In₀.₆₂₅Al₀.₀₆₂₅Ga₀.₃₁₂₅P/GaAsP (P content 12.5%) heterojunction on GaAs(001) / ML-HSE06+SOC (remark: this method failed a lab check) / valence band discontinuity ΔE_v (positive if higher in In₀.₆₂₅Al₀.₀₆₂₅Ga₀.₃₁₂₅P): -0.41 eV
Mg in R3̄m, dilute Ga solute / ML-r²SCAN+rVV10 / enthalpy of solution from the pure element: -0.19 eV
SrZn₂Si₂O₇ in Cmcm, neutral oxygen vacancy (V(O)), O-rich conditions / ML-r2SCAN meta-GGA / formation enthalpy: 5.02 eV
ordered Mg₀.₂Hg₀.₄Cd₀.₄S(001) in I4̄m2, from the bulk band edges / ML-HSE06 hybrid DFT / VBM depth below vacuum: 6.20 eV
ML zirconium disulfide supported on zirconium silicon telluride / ML-r²SCAN+rVV10 with HSE06 band edges (remark: this method failed a lab check) / n-type SBH: 0.29 eV
Mg₂MnPd₂O₈(001) in C2/m / ML-r²SCAN+U / surface energy σ: 1.07 J/m2
RbCuCaF₆ in P3̄1c / ML-r2SCAN meta-GGA / effective mass of electrons: 48 m0
KNdO2 in P21/c, Nd on K's site / ML-r²SCAN with HSE06 band edges (remark: further charges may be stable; 4f levels left out) / (-/0) CTL above the VBM: 4.51 eV
PtSnSe₄ in P2/m / ML-r2SCAN meta-GGA / effective mass of electrons: 0.53 m0
In6FeCuPt24 in Pm / ML-r2SCAN meta-GGA / modulus of rigidity: 66 GPa
In₂AlSbP₃H₃ in Cmc2₁ / ML-HSEsol / static dielectric constant κ: 10.2
amorphous Si40Al36Ta24 oxynitride with 25% N / ML-r2SCAN meta-GGA (remark: a learned potential made the glass) / predicted band gap (tail states included): 2.79 eV
CoZr₃S₆ in P6₃22 / ML-r2SCAN meta-GGA / mean linear CTE at 300 K: 12.3 ppm/K
ZrGa2 on Ge(111) / ML-r²SCAN with HSE06 band edges (remark: this method failed a lab check) / n-type SBH: 0.45 eV
a-Ti₀.₅₇Si₀.₄₃Ox / ML-r²SCAN+rVV10 (remark: a learned potential made the glass) / formation energy: -3.12 eV/atom
amorphous Sb oxynitride with 5% N / ML-r2SCAN meta-GGA (remark: a learned potential made the glass) / formation energy: -1.62 eV/atom